amorphous SiO2 with a Sc overlayer by ML-DFT-r2SCAN (remark: a learned potential made the glass) -> unrelaxed work of separation 4.1 J/m²